Machine-learning estimates for known or invented materials.

tetragonal ordered Cd₀.₂Zn₀.₈O [I4̄m2], As-on-O substitution (AsO); ML-HSE (remark: further charges may be stable); transition level above valence band (0/-1): 1.8 eV